Zn3Pt4Ti2 [#12] by ML-r2SCAN => cell volume per atom 14.7 Å³/atom
Ti3PdTe6 [#148] by ML-r2SCAN => cell volume per atom 25.5 Å³/atom
HgKSbS3 [#15] by ML-r2SCAN => cell volume per atom 27.5 Å³/atom
cadmium selenide [#136] by ML-HSE06 => cell volume per atom 31.3 Å³/atom
LuSr2AsO6 [#225] by ML-HSE06 => cell volume per atom 12.5 Å³/atom
LaTh3SiN3 [Pm-3m] by ML-HSEsol => cell volume per atom 19.1 Å³/atom
TiHfSb [#129] by ML-PBEsol => cell volume per atom 19.5 Å³/atom
ordered Mg4AgSbSe4.5S0.5 [#3] by ML-rev-vdW-DF2 => cell volume per atom 25.0 Å³/atom
PtPd2Ni15Pa3 [#35] by ML-r2SCAN => cell volume per atom 13.2 Å³/atom
NiCa3 [#164] by ML-r2SCAN => cell volume per atom 33.4 Å³/atom
RuAg3Fe4Zn6 [#176] by ML-r2SCAN => cell volume per atom 14.1 Å³/atom
Bi2CrO3N [#11] by ML-r2SCAN+rVV10 => cell volume per atom 14.0 Å³/atom